Neural-network predictions for real and hypothetical materials (not calculations)

[ML-r2SCAN] Ag₂Al₂SeS₃ [C2, No. 5], neutral V_{Al}, Al-rich regime: formation energy = 5.84 eV
[ML-r2SCAN] RuInGa₂ [P4/mmm, No. 123]: intraband plasma frequency = 5.38 eV
[ML-r²SCAN+U] WO(PO4) [Pna21]: CBM effective mass = 1.10 mₑ
[ML-r2SCAN] SbRu on amorphous Al2O3 (remark: a learned potential made the glass): unrelaxed interfacial separation energy per unit area = 0.14 J m⁻²
[ML-r²SCAN+rVV10 with HSE06 band edges] Pm-3m Fe4N(110) on Pnma Ca3SiO(100) (remark: this method failed a lab check): E_c − E_F at the interface = 0.64 eV
[ML-r2SCAN] HfCoRuIn [F4̄3m, No. 216]: G = 94 GPa
[ML-PBEsol] La₄RuRh [P2₁/c, No. 14]: G = 15.2 GPa
[ML-RPBE] Mg2As2O7 [C2/m], (110) surface: ΔE_N (RPBE) = 2.96 eV
[ML-HSE06 + spin-orbit coupling] interface of MgₓZn₁₋ₓO (x = 0.1875) with In₀.₁₈₇₅Al₀.₂₅Ga₀.₅₆₂₅N, strained to GaN (0001) (remark: this method failed a lab check): VBO (first layer − the second layer) = -0.07 eV
[ML-r2SCAN] Ba₂ZnSbP [C2/m, No. 12]: G = 17.8 GPa
[ML-r2SCAN] Mn [I-43m], dilute Pt solute: solution energy relative to the elemental solute = -1.38 eV
[ML-r2SCAN] Sc2Hf2O5Se2 [I4/mmm] (remark: without LO-TO splitting): highest optical phonon frequency at Γ = 864 cm^-1
[ML-HSE06] MnGeTe4 [Imma]: estimated electronic band gap = 0.00 eV
[ML-r2SCAN] K₈Tl₃Nb₂O₆F₉ [I4/mmm, No. 139]: formation energy from the elements = -2.66 eV/atom
[an ML model of a dielectric-dependent hybrid + spin-orbit coupling] interface of KTaO₃ with SrₓPb₁₋ₓHfO₃ (x = 0.5), strained to LSAT (001) (remark: this method failed a lab check): VBO (first layer − the second layer) = -1.28 eV
[ML-r²SCAN with HSE06 band edges] ZnInAlO4 [Cmcm], Si on Al's site (remark: further charges may be stable): (+/0) thermodynamic transition level above the valence band edge = 3.29 eV
[ML-r2SCAN] LaSiI [P3̄m1, No. 164]: bulk modulus B_0 = 20.8 GPa
[ML-r2SCAN] largely disordered AgAl on amorphous HfSiO4 with 4.5 O/nm² between them (remark: a learned potential made the glass): unrelaxed interfacial separation energy per unit area = 2.43 J m⁻²
[ML-r2SCAN] Y15TaSi16 [Cmm2]: formation energy from the elements = -0.83 eV/atom
[ML-r²SCAN with HSE06 band edges] Si(100) with a Pt₃Sn overlayer, with segregated Zn (remark: this method failed a lab check): E_c − E_F at the interface = 0.66 eV
[ML-r2SCAN] amorphous Ge28As29S43 (remark: a learned potential made the glass): low-frequency dielectric constant = 11.0
[ML-r²SCAN+rVV10] Pm-3m ZrRu(110) on R-3m CsICl2(11-20) (remark: this method failed a lab check): ideal work of separation (W_sep) = 2.12 J m⁻²
[ML-r²SCAN+rVV10] (011) C₂₆In₂₆O₂N₁₀S₁₄ surface [P1̄, No. 2]: E_vac − E_VBM = 5.35 eV
[ML-HSE06] K2TiS3 [R-3]: ε_s = 11.6